Machine-learning estimates, not calculations

An empty Hf lattice site paired with a single Hf vacancy at nearest-neighbour distance in HfO2 [Pca21] was studied in ML-HSE06 (remark: shallow levels aren't counted), where its transition level above valence band (-4/-8) equals 2.57 eV.